Crystal  Method  Remark  Separation work [J m-2]
NaF (100)/CdCl2 (0001), lattice match 2  ML-r2SCAN+rVV10  this method failed a lab check  0.17
Fm-3m LiI(100) on P-3m1 CaMg2N2(0001)  ML-r2SCAN+rVV10  this method failed a lab check  0.39
Pnma MoO3(100) on Pm-3m LaB6(111)  ML-r2SCAN+rVV10  this method failed a lab check  1.26
Pmn21 WTe2(001) on P4/nmm LaSF(001)  ML-r2SCAN+rVV10  this method failed a lab check  0.31
MoSi2 (001)/CuInS2 (110)  ML-r2SCAN+rVV10  this method failed a lab check  1.35
Cu6Sn5 (001)/Ti8C5 (01-12)  ML-r2SCAN+rVV10  this method failed a lab check  2.57
P63/mmc AgCoO2(10-14) on Pbca HfO2(011)  ML-r2SCAN+rVV10  this method failed a lab check  1.81
Ni3Se2 (01-12)/InGaAs2 (001) [zincblende (100)], lattice match 2  ML-r2SCAN+rVV10  this method failed a lab check  0.96
NbGa3 (101)/WS2 (0001)  ML-r2SCAN+rVV10  this method failed a lab check  0.64
Sc5Si3 (10-10)/CaF2 (110)  ML-r2SCAN+rVV10  this method failed a lab check  1.14
C2/c SrAl4O7(100) on P63/mmc WSe2(0001)  ML-r2SCAN+rVV10  this method failed a lab check  0.29
bcc W (100)/ZnSiN2 (010), lattice match 2  ML-r2SCAN+rVV10  this method failed a lab check  3.42
P6222 NbSi2(0001) on R-3m Ca2PI(0001)  ML-r2SCAN+rVV10  this method failed a lab check  0.34
Fm-3m MgO(100) on I-42d CuInS2(110)  ML-r2SCAN+rVV10  this method failed a lab check  0.45
Fm-3m VN(100) on I41/amd YVO4(100)  ML-r2SCAN+rVV10  this method failed a lab check  0.98
Sb (01-15)/Ge2ON2 (100)  ML-r2SCAN+rVV10  this method failed a lab check  1.59
NaCl (100)/B (10-11)  ML-r2SCAN+rVV10  this method failed a lab check  0.65
Mo3Si (110)/Ti2O3 (0001)  ML-r2SCAN+rVV10  this method failed a lab check  3.03
Fm-3m Co2FeSi(100) on Pnma BaCO3(100)  ML-r2SCAN+rVV10  this method failed a lab check  0.93
F-43m GaSb(110) on Pnma BiCuS2(001)  ML-r2SCAN+rVV10  this method failed a lab check  0.48
CaS (100)/Cu3VS4 (110)  ML-r2SCAN+rVV10  this method failed a lab check  0.80
hexagonal CdS (0001)A/ZnGa2Te4 (001), lattice match 2  ML-r2SCAN+rVV10  this method failed a lab check  0.96
IrO2 (110)/WC (11-20)  ML-r2SCAN+rVV10  this method failed a lab check  3.98
Fd-3m TiW(111) [bcc (111)] on I-42d SiO2(101)  ML-r2SCAN+rVV10  this method failed a lab check  2.98
AlSb (100)/Sc2O2S (0001), lattice match 2  ML-r2SCAN+rVV10  this method failed a lab check  0.67
Fm-3m Pt(100) on I4/mmm Mn2Au(001)  ML-r2SCAN+rVV10  this method failed a lab check  5.00
Bi2O2Te (103)/SrZn2As2 (10-11)  ML-r2SCAN+rVV10  this method failed a lab check  0.72
ZrS3 (001)/BaSnO3 (110), lattice match 4  ML-r2SCAN+rVV10  this method failed a lab check  0.34
Rh2O3 (100)/KN3 (001)  ML-r2SCAN+rVV10  this method failed a lab check  1.16
Sr2Ta2O7 (010)/monoclinic HfZrO4 (102) [ferroelectric hafnia (210)]  ML-r2SCAN+rVV10  this method failed a lab check  1.37
Y2SiO5 (10-1)/Cu2ZnSiTe4 (103), lattice match 3  ML-r2SCAN+rVV10  this method failed a lab check  0.73
AuSn (10-11)/MgB2 (10-11)  ML-r2SCAN+rVV10  this method failed a lab check  1.95